BaCa2Mg4Zn2Sn4 (I4/mmm) / ML-DFT (r2SCAN) / Θ_D 284 K